Machine-learning estimates for known or invented materials (not first-principles results)

Formula & Symmetry & Theory & Hydrostatic bulk modulus [GPa] \\
\hline
Ba₂Sr₆RhAu & Fm3̄m & ML-r²SCAN & 20 \\
Ga₆RuO₁₂ & R3̄m & ML-r²SCAN & 205 \\